Within ML-r2SCAN+rVV10 with HSE06 band edges, R-3m RbLaO2(10-14) on P-4m2 AlGaAs2(100) [zincblende (110)] is found to have a valence offset (film less substrate) of -1.41 eV.
amorphous As66Al21Sr13 oxide was studied in ML-r²SCAN (remark: a learned potential made the glass), where its formation energy equals -2.31 eV/atom.